formula, method, remark, result
amorphous La83Ti17 oxide, ML-r²SCAN+rVV10, a learned potential made the glass, ΔEf -3.67 eV per atom
Al0.25Ga0.75As0.9375P0.0625/Mg0.875Hg0.125S interface grown on GaAs(110), ML-HSE06 + SOC, this method failed a lab check, ΔEc (Hg0.125Mg0.875S relative to Al0.25Ga0.75As0.9375P0.0625) -0.26 eV